Approximate values from a learned model for possibly hypothetical materials (not first-principles results).

ML-r²SCAN+rVV10 with HSE06 band edges run on film of cubic DyH2(111) on monoclinic HfZrO4(001) [ferroelectric hafnia (100)] (remark: this method failed a lab check; 4f levels left out) finished: φBn = 1.03 eV